Q: What does ML-r2SCAN with hybrid band edges give for the a-Nb0.5Sc0.5O1.22P0.52/4H-SiC interface (remark: a learned potential made the glass; this method failed a lab check)?
A: The electron tunneling barrier is -0.17 eV.

Task: estimate the ML-r2SCAN result for Ru on c-BN(110).
Answer: interfacial energy γ 4.43 J m-2

Task: estimate the ML-PBEsol result for orthorhombic MoN3Ti3 (No. 63).
Answer: bulk modulus 278 GPa

Task: estimate the ML-HSE06 result for orthorhombic AgBa4F6H10Li10PS (No. 18).
Answer: predicted band gap 2.46 eV

Q: What does ML-r2SCAN with hybrid band edges give for the a-Si0.6Nb0.4O2.2/monolayer WSe2 interface (remark: a learned potential made the glass; this method failed a lab check)?
A: The electron tunneling barrier is 0.15 eV.

Task: estimate the ML-r2SCAN+rVV10 with HSE06 band edges result for monolayer PtTe2 on graphite (remark: this method failed a lab check).
Answer: Schottky barrier Φ_n 0.63 eV

Task: estimate the ML-HSE06 on a learned potential's paths result for Mo vacancy diffusion in trigonal Fe8Mo5NaO26 (No. 156) (ion charge: 2, path: the easiest).
Answer: migration barrier E_m 2.40 eV

Q: What does ML-HSE06 with spin–orbit coupling give for In0.375Ga0.625As/In0.3125Al0.25Ga0.4375As0.8125Sb0.1875 on GaAs(110) (remark: this method failed a lab check)?
A: The valence band step from In0.3125Al0.25Ga0.4375As0.8125Sb0.1875 to In0.375Ga0.625As is -0.16 eV.

Task: estimate the ML-r2SCAN result for cubic Ba9O16Pb2Sr3 (No. 225).
Answer: hole eff. mass 2.03 m₀

Task: estimate the ML-r2SCAN+rVV10 with HSE06 band edges result for Fm-3m Co2MnSi(110) on P-6m2 InSe(0001) (remark: this method failed a lab check).
Answer: Schottky barrier Φ_n 0.10 eV

Q: What does ML-r2SCAN with HSE06 band edges give for N on S's site in Li2S (Fm-3m) (remark: further charges may be stable)?
A: The (+1/0) charge transition level above the VBM is 0.88 eV.

Task: estimate the ML-r2SCAN result for Zn4MnTe5 (R3m).
Answer: effective mass of electrons 1.23 m₀